Machine-learning estimates for real and hypothetical materials (not first-principles results).

With ML-r²SCAN+rVV10 with HSE06 band edges, we obtain for Cu(001) on LaOCl(001) (matlockite structure) a Schottky barrier height for electrons of 1.57 eV.
With ML-r²SCAN, we obtain for tetragonal gallium vanadate (P42/mmc) (temperature: 300) a Tr(κ_L)/3 of the isotopically pure material at 300 K (BTE, r2SCAN functional) of 7.0 W/m-K.